# Predictions of a model fitted to DFT for known or invented materials (not first-principles results)

ML-PBE0 gives Ba₅(AlO₃)₃Cl in C222₁, #20 an estimated band gap of 6.2 eV.
ML-HSE06+D3 gives Y2Al8Si6GeO29 in P1 an estimated band gap of 6.6 eV.
ML-HSE06 predicts that FeNiPO in P4̄2m, #111 has an estimated band gap of 0.0 eV.
ML-HSE06 predicts that MgCoMn₃O₈ in Cm, #8 has an estimated band gap of 2.2 eV.
ML-HSE06 gives Nb4Rh5Bi5 in I-4 an estimated band gap of 1.2 eV.
ML-HSE06 gives Ni₃CrS₄ in P4̄3m, #215 an estimated band gap of 0.0 eV.
ML-HSE06 predicts that CaMnBr₄ in I4₁/amd, #141 has an estimated band gap of 5.1 eV.
ML-HSE06 predicts that In₃YU₂S₆ in C2/m, #12 has an estimated band gap of 0.5 eV.
ML-HSE06 gives K₂MoCl₅ in C2/c, #15 an estimated band gap of 3.3 eV.
ML-DD-r2SCANH with spin-orbit coupling predicts that SrCdO₂ in P3₁21, #152 has an estimated band gap of 3.8 eV.
ML-HSE06 gives Rb2NiInZr4 in I-42m an estimated band gap of 0.0 eV.
ML-HSE06 predicts that gold(I) bromide in F4̄3m, #216 has an estimated band gap of 1.2 eV.
ML-HSE06 gives AgAuBrCl in P3₂, #145 an estimated band gap of 2.9 eV.
ML-HSE06 predicts that CuLa₂AlSe₄ in I4̄2m, #121 has an estimated band gap of 1.2 eV.
ML-HSE06 gives calcium indate in P2₁, #4 an estimated band gap of 3.1 eV.
ML-HSE06 gives Ag₄SbF₉ in P2₁, #4 an estimated band gap of 2.4 eV.